ML-HSE06 gives AgTl2I3 (silver thallium iodide) (Immm) an estimated least direct gap of 2.82 eV.